Please note that all values here are machine-learned estimates of the indicated method's results, not actual calculations or measurements. Some random noise has been added.

The ML-estimated DFT (r2SCAN) data give the segregation energy (negative when the best interface site is more stable than a site inside the semiconductor) for a single oxygen interstitial at the interface of ZrGe on Si(111) (remark: an idealized interface) as about -0.57 eV.
For reference, the ML-estimated DFT (r2SCAN) dopant segregation energy (positive if the dopant prefers the semiconductor interior to every interface site) for the arsenic-on-Ge substitution sitting between the Mo film and the Ge(100) surface (remark: an idealized interface) is -1.07 eV.
In ML-estimated DFT (r2SCAN), the interfacial segregation energy associated with vanadium at an interstitial site at the interface of Ge(100) with an overlayer of Nb5Si3 (remark: an idealized interface) is about -3.8 eV.
We report the ML-estimated DFT (r2SCAN) segregation energy (final minus initial energy as the dopant leaves the semiconductor interior for the best interface site) for gallium occupying one Si site in the interfacial region of Lu/Si(110) (remark: an idealized interface) as about -1.1 eV.
Going by ML-estimated DFT (r2SCAN), the dopant segregation energy (positive if the dopant prefers the semiconductor interior to every interface site) for an interstitial fluorine atom where Ti2Cu3 meets Si(110) (remark: an idealized interface) should be about -0.8 eV.
ML-estimated DFT (r2SCAN) solute segregation energy (energy with the dopant at its preferred interface site less that with it in the semiconductor) for one nitrogen atom in an interstitial position where Al0.6Nd0.4O1.5 meets Si(100) (remark: an idealized interface; a learned potential made the glass): -1.8 eV.
